Compound, Symmetry, Theory, Static refractive index n(0)
C13H8Cl2PuTiO, P-1, ML-r2SCAN+rVV10 shifted to the HSE06 gap, 2.0
Sr4Mn3O3(BO3)3(CO3), Cc, ML-r2SCAN+U shifted to the HSE06 gap, 1.8
Ti2(CN2)N2, Immm, ML-r2SCAN+rVV10 shifted to the HSE06 gap, 2.8
Ba2B3O6, P1, ML-r2SCAN shifted to the HSE06 gap, 1.7
iron(III) niobate, I41md, ML-r2SCAN+U shifted to the HSE06 gap, 2.4
Cd2MnTe3, Imm2, ML-r2SCAN+rVV10 shifted to the HSE06 gap, 2.6
RbCaUCl5, C2/c, ML-r2SCAN+U shifted to the HSE06 gap, 1.7
BiAuO3, Pnma, ML-r2SCAN+rVV10 shifted to the HSE06 gap, 2.6
gold difluoride, Cmce, ML-r2SCAN+rVV10 shifted to the HSE06 gap, 2.3
PbLa2S4, Fd-3m, ML-r2SCAN+rVV10 shifted to the HSE06 gap, 2.4
BiGeSbO6, P-31c, ML-r2SCAN shifted to the HSE06 gap, 2.1
Rb3Sr3Nb6Sb2O20F5, I-4m2, ML-r2SCAN shifted to the HSE06 gap, 2.0